A fitted model's guesses for possibly hypothetical materials (not calculations)

ML-r2SCAN gives Li3SbO4 (lithium orthoantimonate) (#31) an ε_∞ (r2SCAN) of 2.90.